Estimated by a model fitted to DFT

Compound & Method & Remark & Result \\
\hline
monoclinic Al2O3(100)/BaSrTi2O6(110) [perovskite (100)] & estimated r2SCAN+rVV10 & - & work of separation per unit area 1.9 J/m2 \\
Fm-3m Co2MnSi(111) on R-3m YOF(0001) & estimated r2SCAN+rVV10 & this method failed a lab check: work of separation & work of separation per unit area 1 J/m2 \\
AuZn(110)/RuTe2(110) & estimated r2SCAN+rVV10 & this method failed a lab check: work of separation & work of separation per unit area 1.7 J/m2 \\
YH2(110)/Pm(0001) & estimated r2SCAN+rVV10 & - & work of separation per unit area 1.7 J/m2 \\
La(111)/aluminium diboride-type ScB2(10−11) interface & estimated r2SCAN+rVV10 & this method has passed no lab check, and failed one on pairs that react & interface separation energy 2.4 J/m2 \\
TiAl(101)/Ta-terminated aluminium diboride-type TaB2(0001) interface & estimated r2SCAN+rVV10 & this method has passed no lab check, and failed one on pairs that react & interface separation energy 4.6 J/m2 \\
PbTe(100)/CdF2(111) & estimated r2SCAN+rVV10 & - & work of separation per unit area 0.4 J/m2 \\
ferroelectric orthorhombic HfO2(100)/Li2CeP2(0001) & estimated r2SCAN+rVV10 & - & work of separation per unit area 0.6 J/m2 \\
Pd3Sn(100)/Ti3AlN(110) & estimated r2SCAN+rVV10 & - & work of separation per unit area 4.4 J/m2 \\
PdCoO2(01-12)/Ru(0001) & estimated r2SCAN+rVV10 & - & work of separation per unit area 3.1 J/m2 \\
ZrN(100)/Cu3Au(111) & estimated r2SCAN+rVV10 & - & work of separation per unit area 2.3 J/m2 \\
ScB2(0001)/Ru(10-11) & estimated r2SCAN+rVV10 & - & work of separation per unit area 5.9 J/m2 \\
PtIn2(110)/Ag(111) & estimated r2SCAN+rVV10 & - & work of separation per unit area 1.8 J/m2 \\
SrMg2Sb2(0001)/RbSmS2(0001) & estimated r2SCAN+rVV10 & - & work of separation per unit area 0.2 J/m2 \\
ZrSi(001)/BiF3(101) & estimated r2SCAN+rVV10 & this method failed a lab check: work of separation & work of separation per unit area 1.7 J/m2 \\
Hf3Si2(100)/Fe(100) & estimated r2SCAN+rVV10 & - & work of separation per unit area 3.8 J/m2 \\